These calculated values have been blurred a little, so none is exact.

Note on the Cd-on-Al or Cd-on-Ga substitutional defect at the interface of Al<sub>0.25</sub>Ga<sub>0.75</sub>N on (0001) GaN (2D concentration of 2.85×10¹⁴ atoms per cm²): substitutional impurity energy on the aluminum site in the bulk region of Al<sub>0.25</sub>Ga<sub>0.75</sub>N, referenced to the principal interface site with approximate DFT (r2SCAN) is 0.18 eV.
Using approximate DFT (r2SCAN), we find that the ΔE<sub>v</sub> (In<sub>0.25</sub>Ga<sub>0.75</sub>As relative to GaAs) for the interface between In<sub>0.25</sub>Ga<sub>0.75</sub>As and the GaAs(001) substrate is 0.0 eV.
For a system consisting of Fddd RuAl2(101) on Pa-3 SrN2O6(100), the approximate r2SCAN+rVV10 with HSE06 band edges ΔE<sub>c</sub> (film relative to the substrate) is about -0.62 eV.
Note that the approximate hybrid DFT (HSE06) binding energy for neutral pair from neutral constituents (positive if bound) for a complex of a substitutional sulfur dopant and a substitutional indium dopant (S<sub>Si</sub>–In<sub>Si</sub>) in diamond cubic elemental silicon (Fd-3m, no. 227) is 2.51 eV.
The predicted (-/0) defect level above the top of the valence band for a complex of indium substituting for gallium and calcium substituting for gallium (In<sub>Ga</sub>–Ca<sub>Ga</sub>) in beta-gallia (C2/m, no. 12), using approximate DFT (r2SCAN), is about 0.4 eV.
The value we adopt for the approximate PBE0 binding energy for V<sub>Al</sub><sup>•</sup> + V<sub>O</sub><sup>••</sup> → (V<sub>Al</sub>–V<sub>O</sub>)<sup>•••</sup> (positive if bound) of an oxygen–aluminum divacancy (V<sub>O</sub>–V<sub>Al</sub>) in α-aluminium oxide (R-3c, no. 167) (remark: v_Al–v_O(+3) can rearrange into a lower defect; the host may rearrange around v_Al–v_O(+3); the host may rearrange around v_Al(+1); v_Al can rearrange into a lower defect) is about 1.8 eV.
The approximate DFT (r2SCAN) result for the ΔG<sub>seg</sub> at grain boundaries of C in Co at 750 K is -1.11 eV.
According to approximate hybrid DFT (HSE06), the (+/3+) defect level below the bottom of the conduction band for a complex of the oxygen vacancy and chlorine substituting for oxygen (V<sub>O</sub>–Cl<sub>O</sub>) in wurtzite zinc monoxide (P6<sub>3</sub>mc, no. 186) equals about 1.8 eV.
For C in hcp Co at 500 K, the approximate DFT (r2SCAN) strongest segregation energy is about -0.4 eV.
Density functional theory with approximate DFT (r2SCAN) puts the three-dimensional diffusion barrier (upper limit) for S<sub>i</sub> diffusion in silicon(IV) oxide (SiO<sub>2</sub>) (P3<sub>2</sub>21, no. 154, α-quartz, neutral) at about 1.67 eV.
Evaluating the binding energy for neutral pair from neutral constituents (positive if bound) for a complex of a substitutional tin dopant and a substitutional nitrogen dopant (Sn<sub>Si</sub>–N<sub>Si</sub>) in c-elemental silicon with approximate hybrid DFT (HSE06) gives about 0.41 eV.
Property: binding energy between a solute atom and a vacancy (positive if favourable); system: migration of the Au<sub>Pt</sub>–V<sub>Pt</sub> pair in platinum (Pt) (Fm-3m, no. 225, fcc); approximate DFT (r2SCAN) value: 0.04 eV.
As for the Te-on-As or Te-on-P substitutional defect at the interface of In<sub>0.5</sub>Ga<sub>0.5</sub>As on (001) InP (2D concentration of 1.43×10¹⁴ atoms per cm²), the ΔE vs. main interface site (As site, In<sub>0.5</sub>Ga<sub>0.5</sub>As atomic layer 1) with approximate hybrid DFT (HSE06) comes out at 0.0 eV.
Here the (2-/-) defect level above the top of the valence band for Zn on Sn's site in rutile SnO2 (P42/mnm) is given by approximate PBE0 as 1.63 eV.
With the approximate hybrid DFT (HSE06) functional, the binding energy for neutral pair from neutral constituents (positive if bound) for a complex of carbon substituting for arsenic and an arsenic-on-boron antisite defect (C<sub>As</sub>–As<sub>B</sub>) in c-boron monoarsenide (remark: As_B–C_As(0) can rearrange into a lower defect; As_B–C_As can rearrange into a lower defect) works out to about 3.0 eV.
Approximate r2SCAN+rVV10 with HSE06 band edges ΔE<sub>v</sub> (film relative to the substrate) for the hexagonal CrSi<sub>2</sub>(10-10)/cubic LuNiSb(110) heterojunction: about -0.54 eV.
The entry for a Σ3(112) grain boundary in W with F in hole 1 and P in hole 3 and S for its tight atom, in a 3-fold cell records the approximate r2SCAN (Ansatz, on a learned potential's structure, mesh ang: 32) segregation energy normalised per defect as about -0.9 eV.
Applied to ReZn on top of a-HfO<sub>2</sub> (remark: a learned potential made the glass; doubtful), approximate r2SCAN with HSE06 band edges gives the Schottky barrier height for holes as 3.6 eV.
